A fitted model's guesses for known or invented materials (not simulated directly):

| Compound | Space group | Method | Interband part of Im ε(ω) at a photon energy of 2 eV |
|---|---|---|---|
| hexagonal GaAu3Sr | No. 194 | ML-r2SCAN meta-GGA | 16 |
| cubic Ti7LaN8 | No. 225 | ML-r2SCAN meta-GGA | 2.9 |
| tetragonal Ni7Co14Fe2ZrGe6 | No. 139 | ML-r2SCAN meta-GGA | 24 |
| cubic Zn23Er6Ge | No. 225 | ML-r2SCAN meta-GGA | 24 |
| hexagonal Ga3Y5 | No. 193 | ML-r2SCAN meta-GGA | 16 |
| tetragonal Nb3BaBP5 | No. 123 | ML-r2SCAN meta-GGA | 15 |
| orthorhombic V4La3Ca4Li9 | No. 25 | ML-r2SCAN meta-GGA | 12 |
| monoclinic PtNi3Zn6Mg2La6 | No. 12 | ML-r2SCAN meta-GGA | 18 |
| ScCe2AlP | P4/mmm | ML-r2SCAN meta-GGA | 17 |
| monoclinic Ag3Cu4Lu2Si | No. 8 | ML-r2SCAN meta-GGA | 15 |
| tetragonal MnTaY2Si2 | No. 115 | ML-r2SCAN meta-GGA | 17 |
| Sc2ZrCu4Ge2Si2 | Immm | ML-r2SCAN meta-GGA | 21 |